# Estimates from a network trained on simulations (not simulated directly)

Calculations on Be5Se4S in No. 160 with ML-r²SCAN (remark: without LO-TO splitting) yield a top zone-centre optical mode of 636 cm-1.
With ML-r²SCAN, we obtain for Ni2VSn in No. 139 a shear elastic modulus of 64 GPa.
With ML-r2SCAN+rVV10, we obtain for amorphous Hf90Lu7Sr3 oxynitride with 12% N (remark: a learned potential made the glass) a density ρ of 9.48 g cm⁻³.
With ML-r2SCAN+rVV10, we obtain for Sn (100) on top of Ti2N (101) (anti-rutile type) (remark: this method failed a lab check) a W_sep of 2.40 J m⁻².
With ML-r2SCAN+rVV10, we obtain for Li2Y2Mg5Zn3S12 in No. 10 a K_0 of 71 GPa.
Calculations on glassy Ba-H-Cr-Hf (29 at.% H, 19 at.% Cr and 13 at.% Hf, balance Ba, mass density 2.168 g cm⁻³) with ML-r2SCAN+rVV10 (remark: a learned potential made the glass) yield a formation energy per atom (E_form) of -0.13 eV per atom.
Calculations on PbSnO3/K0.5Na0.5NbO3 on a (001) NdGaO3 substrate with an ML model of a dielectric-dependent hybrid+SOC (remark: this method failed a lab check) yield a valence band offset E_v(PbSnO3) − E_v(K0.5Na0.5NbO3) of 0.65 eV.
With ML-r²SCAN, we obtain for the (001) Ti2Te surface in No. 12 a workfunction of 3.68 eV.
With ML-r2SCAN+U, we obtain for RbCaFeO3 in R-3 (remark: without LO-TO splitting) a top zone-centre optical mode of 698 cm-1.
Calculations on glassy (Ga0.86Sc0.14)2O3 with ML-r²SCAN (remark: a learned potential made the glass) yield a formation energy per atom (ΔE_f) of -2.42 eV per atom.
Calculations on Ba2Hg(BO3)2 in No. 58 with ML-r2SCAN0 yield a high-frequency dielectric constant of 2.98.
Calculations on glassy Hf34.8Sr2.6O43.2N19.4 with ML-r2SCAN+rVV10 (remark: a learned potential made the glass) yield a density ρ of 9.46 g cm⁻³.
Calculations on Zr3TiTaBeB9 in No. 156 with ML-r²SCAN yield a resistivity ρ at 300 K of 8.0 μΩ·cm.
Calculations on Zr5InSn3 in No. 193 with ML-r2SCAN, quasi-harmonic to first order yield a r2SCAN-calculated average linear thermal expansivity at room temperature of 9.0 10⁻⁶/K.
With ML-r2SCAN+rVV10, we obtain for hexagonal WS2 (0001) covered by trigonal SrGeTeO6 (0001) (remark: this method failed a lab check) a W_sep of 0.31 J m⁻².
Calculations on RbAg2Cl3 in Immm with ML-r2SCAN+rVV10 yield a heat of formation of -1.18 eV per atom.